# Surrogate-model predictions for known or invented materials

Q: What does ML-HSE06 with spin–orbit coupling give for GaSb/In0.1875Al0.8125As0.1875Sb0.8125 grown on In0.25Al0.75Sb(110) (remark: this method failed a lab check)?
A: The electron barrier from the first layer into the second is 0.63 eV.